Fm-3m SrSe(100) on P3121 BiPO4(10-10) | ML-r2SCAN+rVV10 with HSE06 band edges | valence offset (film less substrate) 2.67 eV
zircon-type HfSiO4(100) deposited on cubic ZnSe(110) | ML-r2SCAN+rVV10 with HSE06 band edges | valence offset (film less substrate) -3.25 eV
tetragonal Si3Ge(110) [diamond structure (100)] deposited on cubic CaSnO3(110) | ML-r2SCAN+rVV10 with HSE06 band edges | valence offset (film less substrate) 3.07 eV
P-62m CaAgAs(10-10) on R-3m Bi2Te2Se(0001) | ML-r2SCAN+rVV10 with HSE06 band edges | valence offset (film less substrate) 1.34 eV
R-3m KErS2(10-11) on P63mc AlN(10-10) | ML-r2SCAN+rVV10 with HSE06 band edges (remark: 4f levels left out) | valence offset (film less substrate) 0.60 eV
cubic BaF2(110) deposited on orthorhombic Au2O3(110) | ML-r2SCAN+rVV10 with HSE06 band edges | valence offset (film less substrate) -2.53 eV
R-3m Th3N4(0001) on R-3m AgScO2(01-12) | ML-r2SCAN+rVV10 with HSE06 band edges | valence offset (film less substrate) 1.43 eV
hexagonal GaN(11-20) deposited on monoclinic As2Se3(010) | ML-r2SCAN+rVV10 with HSE06 band edges | valence offset (film less substrate) -0.68 eV
NaCl-type KI(110) deposited on tetragonal CuInS2(110) | ML-r2SCAN+rVV10 with HSE06 band edges | valence offset (film less substrate) -1.52 eV
rhombohedral KYS2(10-11) deposited on trigonal BaMg2Bi2(0001) | ML-r2SCAN+rVV10 with HSE06 band edges | valence offset (film less substrate) -2.80 eV
rhombohedral Sr3P2O8(01-15) deposited on orthorhombic BaPdS2(010), coincidence cell 2 | ML-r2SCAN+rVV10 with HSE06 band edges | valence offset (film less substrate) -3.20 eV
orthorhombic HfGeTe4(010) deposited on cubic PbSe(111) | ML-r2SCAN+rVV10 with HSE06 band edges | valence offset (film less substrate) -0.37 eV
stannite-type Cu2CdGeTe4(001) deposited on tetragonal Cu2ZnGeS4(001) | ML-r2SCAN+rVV10 with HSE06 band edges | valence offset (film less substrate) 0.42 eV
cubic CuCl(100) deposited on cubic Rb2PtCl6(100) | ML-r2SCAN+rVV10 with HSE06 band edges | valence offset (film less substrate) 1.62 eV
rhombohedral Ca2PI(10-14) deposited on cubic InAs(100) | ML-r2SCAN+rVV10 with HSE06 band edges | valence offset (film less substrate) -0.59 eV
cubic TiCoSb(110) deposited on tetragonal BaTiO3(100), coincidence cell 2 | ML-r2SCAN+rVV10 with HSE06 band edges | valence offset (film less substrate) 2.66 eV
L-Mg2NF(001) deposited on monoclinic SrBi2O4(100) | ML-r2SCAN+rVV10 with HSE06 band edges | valence offset (film less substrate) 1.12 eV
P-3m1 CaCd2Sb2(0001) on P42/ncm AuI(001) | ML-r2SCAN+rVV10 with HSE06 band edges | valence offset (film less substrate) 1.48 eV
enargite-type Cu3PSe4(010) deposited on rhombohedral Ba3As2O8(0001) | ML-r2SCAN+rVV10 with HSE06 band edges | valence offset (film less substrate) 1.03 eV
R-3m RbLuO2(0001) on Pm-3m Mg3NF3(100) | ML-r2SCAN+rVV10 with HSE06 band edges | valence offset (film less substrate) 3.60 eV
Pm-3m SrMnO3(100) on I4/mmm Ca4P2O(001) | ML-r2SCAN+rVV10 with HSE06 band edges | valence offset (film less substrate) -1.68 eV
cubic CaO(100) deposited on orthorhombic Au2O3(110), coincidence cell 2 | ML-r2SCAN+rVV10 with HSE06 band edges | valence offset (film less substrate) -0.26 eV
I-42d CuAlSe2(110) on I4/mmm Bi2O2Te(112) | ML-r2SCAN+rVV10 with HSE06 band edges | valence offset (film less substrate) -0.21 eV
R-3 CrCl3(0001) on F-43m TmNiSb(110) | ML-r2SCAN+rVV10 with HSE06 band edges (remark: 4f levels left out) | valence offset (film less substrate) -2.94 eV
trigonal BaSb2O6(10-12) deposited on t-HfO2(001), coincidence cell 2 | ML-r2SCAN+rVV10 with HSE06 band edges | valence offset (film less substrate) -0.40 eV
tetragonal CdSnP2(100) deposited on cubic Mg3NF3(100) | ML-r2SCAN+rVV10 with HSE06 band edges | valence offset (film less substrate) 2.00 eV
antiferroelectric PbZrO3(001) deposited on tetragonal Ca4Sb2O(001) | ML-r2SCAN+rVV10 with HSE06 band edges | valence offset (film less substrate) -3.17 eV
orthorhombic YAlO3(100) deposited on B1 LiF(100) | ML-r2SCAN+rVV10 with HSE06 band edges | valence offset (film less substrate) 2.52 eV
cubic RbHgF3(110) deposited on anti-K2NiF4-type Ca4Bi2O(001) | ML-r2SCAN+rVV10 with HSE06 band edges | valence offset (film less substrate) -2.48 eV
tetragonal CuAlSe2(110) deposited on cubic Hg3S2Cl2(100) | ML-r2SCAN+rVV10 with HSE06 band edges | valence offset (film less substrate) 1.77 eV
trigonal GeO2(10-10) deposited on scheelite-type CaZnF4(112) | ML-r2SCAN+rVV10 with HSE06 band edges | valence offset (film less substrate) 0.78 eV
cubic ScAuSn(100) deposited on cubic Si(110), coincidence cell 3 | ML-r2SCAN+rVV10 with HSE06 band edges | valence offset (film less substrate) 0.62 eV